Values estimated by a neural network for real and hypothetical materials (not simulated directly)

amorphous Ba83Mo15W2 oxide | ML-r2SCAN+rVV10 (remark: a learned potential made the glass) | mass density ρm 5.6 g/cm³
lanthanum tantalum silicon oxide glass (Ta/(La+Ta+Si) = 0.32, Si/(La+Ta+Si) = 0.13) | ML-r2SCAN+rVV10 (remark: a learned potential made the glass) | mass density ρm 6.6 g/cm³
La2Ag3InAl4 (P-4m2) | ML-PBEsol | electron-phonon resistivity at 300 K 19 μΩ cm
SrUO2(RuO3)2 (Pnma) | ML-r2SCAN | bulk modulus B0 143 GPa
tetragonal Sr2ZnMoO6 | ML-r2SCAN+U and HSE06 | high-frequency relative permittivity 4.5
single-layer tungsten disulfide supported on hafnium ditelluride | ML-r2SCAN+rVV10 with HSE06 band edges (remark: this method failed a lab check) | Schottky barrier height for electrons 1.1 eV
a-SiO2/a-HfO2 interface with Ga–Y oxide interlayer (cation ratio 75:25) | ML-r2SCAN (remark: a learned potential made the glass; this method failed a lab check; the HfO2 is largely crystalline) | gate threshold voltage shift -0.03 V
Ba2SeS (R-3m) | ML-r2SCAN (remark: without LO-TO splitting) | highest phonon wavenumber at q = 0 (without LO–TO splitting) 189 cm⁻¹
P4/nmm LaOF(101) on R-3m Bi4Se3(0001) | ML-r2SCAN+rVV10 (remark: this method failed a lab check) | ideal work of separation 0.4 J m-2
single-layer arsenene supported on copper(110) | ML-r2SCAN+rVV10 with HSE06 band edges (remark: this method failed a lab check) | Schottky barrier height for electrons 0.6 eV
Fm-3m sodium oxide (110) on top of Pnma germanium selenide (100) | ML-r2SCAN+rVV10 (remark: this method failed a lab check) | ideal work of separation 0.9 J m-2
Ba2EuTaNb2O10 (C2/c), neutral Eu vacancy, Eu-rich | ML-r2SCAN | E_f 3.1 eV